Estimates for ideal, clean interfaces

When P42/n Nb3Si(100)/Pm-3m Po(100) is calculated with ML-predicted r2SCAN+rVV10, the work per unit area to separate the interface into two free surfaces is 2.06 J/m². We ran ML-predicted r2SCAN+rVV10 on Fd-3m CoAl2O4(100)/C2/c V2Se9(110) and found that its work per unit area to separate the interface into two free surfaces is 1.09 J/m².